Approximate values from a learned model for possibly hypothetical materials (not simulated directly)

Within ML-RPBE, Ti4Hg2Zn3 (001) (I4/mmm) is found to have an Ead of Cl using RPBE of -0.3 eV.

CaO2·8H2O (010) (P2/c) was studied in ML-DFT-r2SCAN, where its IP equals 5.9 eV.

The (011) surface of RaTeO4 (Pbcn) (from the bulk band edges) was studied in ML-DFT-HSE06, where its IP equals 6.8 eV.

CsNpCl6 (R-3) was studied in ML-r2SCAN+rVV10, where its electron effective mass m* equals 12 m_0.

Cs2HfIBr5 (I4mm) was studied in ML-r2SCAN+rVV10, where its mh equals 1.3 m_0.

the interface of β-Al0.5In0.25Ga1.25O3 with β-AlxIn1−xGaO3 (x = 0.75), (−201) orientation, at the in-plane lattice constant of β-Al1.25In0.5Ga0.25O3 was studied in an ML model of a dielectric-dependent hybrid + SOC (remark: this method failed a lab check), where its ΔEv (β-Al0.5In0.25Ga1.25O3 relative to β-Al0.75In0.25GaO3) equals 0.1 eV.

Within ML-r2SCAN+rVV10, melt-quenched amorphous Sc-Zn-P-In-O (cation ratio Sc:Zn:P:In = 38:34:24:4) (remark: a learned potential made the glass) is found to have a mass density of 4.1 g/cc.

Within ML-DFT-r2SCAN, Pb6CdTeO10 (001) (C2/m) is found to have a γ_surf of 0.4 J m⁻².

Within ML-r2SCAN+rVV10 with HSE06 band edges, a RuAl(110) coating on YTaO4(010) is found to have an n-type SBH of 1.2 eV.

TaGe2(10-10)/NiSi(111), coincidence cell 2 was studied in ML-r2SCAN+rVV10 (remark: this method failed a lab check), where its separation work equals 3.4 J m⁻².

Within ML-DFT-r2SCAN, a dilute solid solution of tin in Mo (Im-3m) is found to have a solution energy relative to the elemental solute of 0.6 eV.

La2Co2Ga2C (C2/m) was studied in ML-DFT-r2SCAN, where its Drude plasma frequency equals 2.2 eV.

the interface between Ti3Pt and ZnS(110) was studied in ML-r2SCAN with HSE06 band edges (remark: this method failed a lab check), where its n-type SBH equals 1.1 eV.

PbBiVO5 (P-1) was studied in ML-DFT-r2SCAN, where its shear modulus G equals 21 GPa.

The (100) surface of TiN (Fm-3m) was studied in ML-DFT-r2SCAN, where its r2SCAN-calculated chlorine adsorption energy ΔE_Cl equals -1.7 eV.

single-layer InSe in contact with Pd(100) was studied in ML-r2SCAN+rVV10, where its work per unit area to rigidly separate the interface equals 1.4 J m⁻².

Within ML-r2SCAN+rVV10, Al10Ta4O25 (Pm) is found to have a predicted band gap Eg of 3.5 eV.

NiSi(111)/Sb2Te3(0001) was studied in ML-r2SCAN+rVV10 (remark: this method failed a lab check), where its separation work equals 1.1 J m⁻².

Within an ML model of the study of adsorption in HSE06+D4 (starting from r2SCAN's structures), WPd2 (116) (I4_1/amd) is found to have a ΔE_H* (HSE06+D4) of -0.9 eV.

SrAgBiS3 (I-42d) was studied in ML-r2SCAN+rVV10, where its mh equals 0.8 m_0.

ordered Ba0.4Sr0.6O (P-1) was studied in ML-DFT-r2SCAN, where its ΔEf equals -2.9 eV/atom.

SrPdCuAl (R3m) was studied in ML-DFT-r2SCAN, where its Drude plasma frequency equals 5.9 eV.

Within ML-r2SCAN+rVV10 with HSE06 band edges, Nb3Ge(110) on CuGaSe2(110) (remark: this method failed a lab check) is found to have an n-type SBH of 0.5 eV.

Within ML-r2SCAN+U, Co2FeO4 (Imma) (at T = 300 K) is found to have a lattice thermal conductivity κl in the absence of isotopic disorder of 32 W m⁻¹ K⁻¹.